{"formula": "film of hexagonal Ti3AlC2 (0001) on tetragonal Si3Ge (210) [diamond structure (310)]", "xc": "ML-r2SCAN+rVV10 with HSE06 band edges", "remark": "this method failed a lab check", "electron barrier height [eV]": 0.38}
{"formula": "MgSc2O4", "sg": "Pbam, No. 55", "xc": "ML-DFT (r2SCAN)", "static dielectric constant": 20.1}
{"formula": "Co alloyed with Bi (T = 700 K)", "xc": "ML-DFT (r2SCAN)", "segregation free energy at grain boundaries (ΔF_seg) [eV]": -1.06}
{"formula": "Mn3V2O8 (manganese orthovanadate)", "sg": "P-1, No. 2", "xc": "ML-DFT (r2SCAN)", "me* [mₑ]": 8.3}
{"formula": "non-crystalline 41PbO–15.4Al2O3–30.8TeO2–12.8La2O3 (mol%)", "xc": "ML-r2SCAN+rVV10", "remark": "a learned potential made the glass", "Young's modulus [GPa]": 47.1}
{"formula": "Al4ZrCu", "sg": "P4/mmm, No. 123", "xc": "ML-DFT (r2SCAN)", "shear modulus [GPa]": 73}
{"formula": "Cr3Zr/a-SiO2 interface", "xc": "ML-DFT (r2SCAN)", "remark": "a learned potential made the glass; this method failed a lab check", "effective gate work function φm,eff [eV]": 3.73}
{"formula": "Ag2In2GeS6", "sg": "R-3, No. 148", "xc": "ML-r2SCAN+rVV10", "r2SCAN-BTE orientationally averaged lattice thermal conductivity at 300 K in the isotopically pure limit [W/(m K)]": 0.98}
{"formula": "K3Bi3TiTe8", "sg": "R-3m, No. 166", "xc": "ML-r2SCAN+rVV10", "formation energy [eV/atom]": -0.69}
{"formula": "ZrMo2 on Ge(110)", "xc": "ML-r2SCAN with HSE06 band edges", "remark": "this method failed a lab check", "electron barrier height [eV]": 0.50}
{"formula": "GaZr2S6", "sg": "P1, No. 1", "xc": "ML-r2SCAN+rVV10", "estimated band gap [eV]": 0.41}
{"formula": "CsHfReN4", "sg": "P63, No. 173", "xc": "ML-DFT (r2SCAN)", "high-frequency dielectric constant ε∞ (r2SCAN)": 4.72}